Machine-learning estimates, not calculations

surrogate r2SCAN predicts that the +3 state of Nb_int in Al2O3 (C2/m) (θ-phase) has a migration barrier of 1.72 eV.

ML-predicted HSE06 gives one C atom in place of a host Hf atom in the first coordination shell of Ca at a site normally held by Zr in Hf0.5Zr0.5O2 in hafnia's polar orthorhombic form, with Hf and Zr in alternate (001) planes (remark: shallow levels aren't counted) a 0/-2 charge-state transition energy above the VBM of 1.58 eV.

ML-predicted HSE06 predicts that an Al_Si substitution next to a Pd atom occupying a Si site in diamond cubic Si (Fd-3m) (remark: shallow levels aren't counted) has a charge transition level (+1/0) below the conduction band minimum of 0.76 eV.

ML-predicted HSE06 gives the nearest-neighbour configuration of the Te-on-O substitution and one Cl atom in place of a host O atom in alpha-SnO a neutral-state association energy of 0.15 eV.

surrogate HSE06 gives a single Li atom replacing Hf with Al on the Hf sublattice as its nearest neighbour in monoclinic HfO2 an association energy for Al_Hf(-1) + Li_Hf(0) → Al_Hf–Li_Hf(-1) of 1.06 eV.

surrogate r2SCAN gives the Pt interstitial in the 0 charge state in SnO2 (P42/mnm) (rutile) a migration barrier of 0.63 eV.

ML-HSE06 gives a Ga_Zn substitution next to an extra, interstitial lithium atom in wurtzite ZnO a binding energy associated with Ga_Zn(+1) + Li_i(+1) → Ga_Zn–Li_i(+2) of -0.56 eV.

ML-predicted HSE06 predicts that Re on Zr's site next to interstitial Cl in monoclinic ZrO2 (P21/c) has a E_B (neutral) of 0.77 eV.

surrogate HSE06 gives the first-neighbour pair formed by the Mo-on-Ga substitution and Si occupying one Ga site in β-Ga2O3 a binding energy (positive if they attract) (between neutral defects) of 0 eV.

ML-predicted hybrid DFT (HSE06) gives a F-for-S substitution adjacent to vanadium in an interstitial position in 2H-WS2 an association energy for F_S^0 + vanadium_i^0 ⇌ (F_S–vanadium_i)^0 (energy cost of separating the pair) of 1.22 eV.

ML-HSE06 gives a missing Zn atom beside As replacing a S atom in zinc-blende ZnS (remark: shallow levels aren't counted) a -2/-3 level relative to the VBM of 2.59 eV.

ML-estimated r2SCAN gives vacancy-mediated As_O (V_O partner) with charge +1 in bixbyite In2O3 an energy barrier for diffusion (excluding formation) of 2.37 eV.